# Output of a DFT surrogate

We ran ML-r²SCAN on the NaBe₂AlO₄ (0001) surface (R-3m, No. 166) (from the bulk band edges) and found that its IP is 3.05 eV.
We ran ML-HSE on the (111) surface of Fr2LiGdBr6 (Fm-3m) (from the bulk band edges) and found that its IP is 6.92 eV.
When the Y₃PO₃ (0 1 0) surface (C2/m, No. 12) (from the bulk band edges) is calculated with ML-r²SCAN, the IP is 3.11 eV.
When the (011) surface of Sr2MnUO6 (P21/c) (from the bulk band edges) is calculated with ML-r2SCAN+U, the IP is 3.57 eV.